# Surrogate-model predictions for possibly hypothetical materials

At the ML-r²SCAN level, amorphous Si69Al31 oxynitride with 39% N (remark: a learned potential made the glass) shows a formation energy per atom of -2.16 eV per atom. According to ML-r²SCAN, non-crystalline yttrium aluminum silicon lanthanum oxide (Al/(Y+Al+Si+La) = 0.37, Si/(Y+Al+Si+La) = 0.12, La/(Y+Al+Si+La) = 0.1) (remark: a learned potential made the glass) has a formation energy per atom of -3.45 eV per atom. According to ML-r2SCAN+D3, amorphous Ge55Sb10S35 (remark: a learned potential made the glass) has a formation energy per atom of -0.06 eV per atom. At the ML-r²SCAN level, non-crystalline SiLaYON (18.9 at.% Si, 18.6 at.% La, 2 at.% Y, 44.2 at.% O and 16.3 at.% N) (remark: a learned potential made the glass) shows a formation energy per atom of -2.83 eV per atom. At the ML-r²SCAN level, amorphous Sb90Y10 oxide (remark: a learned potential made the glass) shows a formation energy per atom of -1.92 eV per atom. At the ML-r²SCAN level, non-crystalline silicon tantalum aluminum titanium oxide (Ta/(Si+Ta+Al+Ti) = 0.29, Al/(Si+Ta+Al+Ti) = 0.09, Ti/(Si+Ta+Al+Ti) = 0.09) (remark: a learned potential made the glass) shows a formation energy per atom of -2.95 eV per atom. At the ML-r²SCAN level, non-crystalline aluminum titanium scandium oxide (Ti/(Al+Ti+Sc) = 0.32, Sc/(Al+Ti+Sc) = 0.09) (remark: a learned potential made the glass) shows a formation energy per atom of -3.12 eV per atom. At the ML-r²SCAN level, amorphous Al90Mg10 oxynitride with 32% N (remark: a learned potential made the glass) shows a formation energy per atom of -2.42 eV per atom.